Estimates for ideal, clean interfaces

At the ML-estimated r2SCAN+rVV10 level, hexagonal InGaO<sub>3</sub> (10-12)/rhombohedral AgScO<sub>2</sub> (01-12) shows an ideal work of separation (W<sub>sep</sub>) of 1.86 J m-2.
According to ML-estimated r2SCAN+rVV10, hexagonal SrAg<sub>5</sub> (10-10)/TiO<sub>2</sub> (100) (P4<sub>2</sub>/mnm) (remark: this method failed a lab check: work of separation) has an ideal work of separation (W<sub>sep</sub>) of 1.42 J m-2.
At the ML-estimated r2SCAN+rVV10 level, orthorhombic PdGe (011)/hexagonal WC (10-10) shows an ideal work of separation (W<sub>sep</sub>) of 2.15 J m-2.
At the ML-estimated r2SCAN+rVV10 level, rhombohedral Ga<sub>2</sub>O<sub>3</sub> (01-12)/cubic SrMnO<sub>3</sub> (110) shows an ideal work of separation (W<sub>sep</sub>) of 1.58 J m-2.
According to ML-estimated r2SCAN+rVV10, hexagonal Mg (10-10)/bcc Li (110) has an ideal work of separation (W<sub>sep</sub>) of 1.19 J m-2.
According to ML-estimated r2SCAN+rVV10, Sr(001) on LaAlO3(10−14) (rhombohedral perovskite structure) (remark: this method failed a lab check: a work of adhesion's change between two substrates) has a separation work of 0.99 J m-2.
According to ML-estimated r2SCAN+rVV10, Fd-3m LiGa(110) on Pnnm RuAs2(001) (remark: this method failed a lab check: work of separation) has an ideal work of separation (W<sub>sep</sub>) of 2.08 J m-2.
At the ML-estimated r2SCAN+rVV10 level, hexagonal V<sub>2</sub>AlC (0001)/orthorhombic CaTiO<sub>3</sub> (100) (remark: this method failed a lab check: work of separation) shows an ideal work of separation (W<sub>sep</sub>) of 2.59 J m-2.